Approximate values from a learned model for materials that may not exist (not simulated directly).

[ML-HSE06 on a learned potential's paths] TaAgO3 (Pbcm), Ta migration by the vacancy mechanism, charge: 3, path: the easiest: migration barrier = 3.00 eV
[ML-r2SCAN+rVV10 on a learned potential's paths] Al12Ge2Te14PbSe7 (P1), Ge migration by the vacancy mechanism, charge: 2, path: the easiest: migration barrier = 1.50 eV